Q: What does ML-r²SCAN, from the Fermi surface give for MgPdHg2 in I4/mmm?
A: The average Drude plasma frequency is 6.84 eV.

Task: estimate the ML-r²SCAN with HSE06 band edges result for a cobalt disilicide contact to zinc oxide (0001) (remark: this method failed a lab check).
Answer: n-type SBH -0.80 eV

Q: What does ML-DFT (r2SCAN) give for amorphous SiO2/HfO2 with an oxide layer of 75% Ce and 25% Na (remark: a learned potential made the glass; this method failed a lab check; the HfO2 is largely crystalline)?
A: The change in threshold voltage is -0.714 V.

Task: estimate the ML-DFT-PBEsol result for Cr₄Au₅ in I4/mmm, No. 139.
Answer: electron-phonon resistivity at 300 K 23.4 μΩ·cm

Q: What does ML-PBE0 give for CsSbO₃ in C2/m, No. 12?
A: The εs is 9.6.

Task: estimate the ML-r²SCAN+rVV10 result for rhodium (111) on top of Al-ended aluminum diboride (0001) (aluminium diboride type) (remark: this method failed a lab check).
Answer: work of separation 4.68 J/m2

Q: What does ML-r²SCAN and r²SCAN+rVV10 give for BaNa2SnTe3Se in P1?
A: The εs is 11.7.

Q: What does ML-DFT (r2SCAN) give for K₄CrMo₇O₂₆ in P2₁/c, No. 14?
A: The bulk modulus B0 is 29.3 GPa.

Task: estimate the ML-DFT (r2SCAN) result for Ge and Zn on each other's sites in Sc6TaAl6Zn2Ge5 in P-62m (charge: 0).
Answer: energy cost of swapping two nearby atoms 0.44 eV

Q: What does an ML model of a dielectric-dependent hybrid with spin–orbit coupling give for the β-Al₀.₅In₀.₅GaO₃/β-Al₀.₂₅In₀.₂₅Ga₁.₅O₃ heterojunction (substrate: β-In₀.₂₅Ga₁.₇₅O₃(010)) (remark: this method failed a lab check)?
A: The valence band discontinuity ΔEv (positive if higher in β-Al₀.₅In₀.₅GaO₃) is 0.16 eV.

Q: What does ML-DFT (r2SCAN) give for a neutral O vacancy in TlGaTeO6 in P-31c (O-rich)?
A: The ΔEf is 2.40 eV.

Task: estimate the ML-DFT (r2SCAN) result for the (011̄8) surface plane of Hf₂AuGa₃ in R3̄m, No. 166.
Answer: surface energy 1.45 J/m2

Task: estimate the ML-DFT (r2SCAN) result for La₃GdO₄ in Cm, No. 8.
Answer: formation energy -3.04 eV per atom

Q: What does ML-r²SCAN+rVV10 with HSE06 band edges give for ML WSSe (S side down)/Ti₂CCl₂ (remark: this method failed a lab check)?
A: The n-type SBH is 0.72 eV.

Q: What does ML-DFT (r2SCAN) give for the crystalline W₃Pt–a-Al₂O₃ interface (remark: a learned potential made the glass; this method failed a lab check)?
A: The EWF is 4.62 eV.

Q: What does ML-DFT (r2SCAN) give for VCoSi on 3C-SiC(110)?
A: The areal energy density of the interface is 2.88 J/m2.